Rough figures, taken from calculations and perturbed at random

[approximate DFT-HSE06] monoclinic HfO2 (P21/c), Mg on Hf's site next to interstitial Li (remark: the host may rearrange around Mg_Hf–Li_i(+1)): (+/−) level's depth below the conduction band minimum = 4.95 eV